# Surrogate-model predictions for real and hypothetical materials

We ran ML-r²SCAN+rVV10 on Rb2CuPd2S4 (Fmmm) (at 300 K) and found that its Λ$_{median}$ of heat-carrying phonons is 9.1 nm.
When AgIn$_3$P$_2$Se$_2$ (P$\bar{4}$m2, No. 115) (at 300 K) is calculated with ML-r²SCAN+rVV10, the Λ$_{median}$ of heat-carrying phonons is 8.3 nm.
We ran ML-r2SCAN on MgAs$_2$O$_6$ (C2/c, No. 15) (at 300 K) and found that its Λ$_{median}$ of heat-carrying phonons is 19.8 nm.
When yttrium nitride (YN) (Imma, No. 74) (at 300 K) is calculated with ML-r2SCAN, the Λ$_{median}$ of heat-carrying phonons is 43 nm.
We ran ML-r²SCAN+rVV10 on ScBiSe3 (P21/m) (at 300 K) and found that its Λ$_{median}$ of heat-carrying phonons is 40 nm.
We ran ML-r2SCAN on BaMgO2 (P3121) (at 300 K) and found that its Λ$_{median}$ of heat-carrying phonons is 63 nm.
When MgAl$_2$Te$_4$ (Fd$\bar{3}$m, No. 227) (at 300 K) is calculated with ML-r2SCAN, the Λ$_{median}$ of heat-carrying phonons is 68 nm.
When BaCu$_2$O$_2$ (Pnma, No. 62) (at 300 K) is calculated with ML-r²SCAN+rVV10, the Λ$_{median}$ of heat-carrying phonons is 18.6 nm.
We ran ML-r²SCAN+U on CrSnO$_4$ (C2/m, No. 12) (at 300 K) and found that its Λ$_{median}$ of heat-carrying phonons is 56 nm.
We ran ML-r²SCAN+rVV10 on Ba$_2$SrS$_3$ (Immm, No. 71) (at 300 K) and found that its Λ$_{median}$ of heat-carrying phonons is 67 nm.
We ran ML-r²SCAN+U on Co$_2$Te$_3$O$_8$ (C2/c, No. 15) (at 300 K) and found that its Λ$_{median}$ of heat-carrying phonons is 26.4 nm.
When AgInCr$_4$Se$_8$ (F$\bar{4}$3m, No. 216) (at 300 K) is calculated with ML-r2SCAN, the Λ$_{median}$ of heat-carrying phonons is 114 nm.